Learned estimates of DFT results for possibly hypothetical materials (not simulated directly):

According to ML-r2SCAN, Al3Ga2Co3 [#63] has a lowest plasma frequency of 1.96 eV.
At the ML-r2SCAN level, FeIn4Sc2 [#1] shows a lowest plasma frequency of 1.84 eV.
According to ML-r2SCAN, Au4Ag3Hf [#139] has a lowest plasma frequency of 4.03 eV.
At the ML-r2SCAN level, CaMoNiP2 [P63/mmc] shows a lowest plasma frequency of 2.07 eV.
According to ML-r2SCAN, Sn9CuCaSr7 [#115] has a lowest plasma frequency of 0.89 eV.
According to ML-r2SCAN, Ce2SbO2 [#139] has a lowest plasma frequency of 0.75 eV.
According to ML-r2SCAN, Tl2AuCu5Ba [#123] has a lowest plasma frequency of 3.95 eV.
According to ML-r2SCAN, Fe2Cu5Ge5Ir2Ru3Rh3 [#160] has a lowest plasma frequency of 2.41 eV.
At the ML-r2SCAN level, Au6W3V9C8 [#157] shows a lowest plasma frequency of 2.21 eV.
At the ML-r2SCAN level, Mo7TaGe16 [#139] shows a lowest plasma frequency of 1.77 eV.
At the ML-r2SCAN+rVV10 level, V2NiS6 [#12] shows a lowest plasma frequency of 0.38 eV.
According to ML-r2SCAN, MgSrY2 [#160] has a lowest plasma frequency of 1.47 eV.
According to ML-r2SCAN, GaRh2Si [#123] has a lowest plasma frequency of 4.92 eV.
According to ML-r2SCAN, Ru3Co3MgP4 [#187] has a lowest plasma frequency of 1.83 eV.
According to ML-r2SCAN, Sc2NiSiGa4 [#38] has a lowest plasma frequency of 2.98 eV.
According to ML-r2SCAN, AuCaSrBa2 [#123] has a lowest plasma frequency of 2.24 eV.